Estimated by a model fitted to DFT

crystal, space group, system, method, binding energy (positive if they attract) (between neutral defects) [eV]
monoclinic HfO2, No. 14, F_{O}–P_{Hf} pair, ML-HSE, 2.25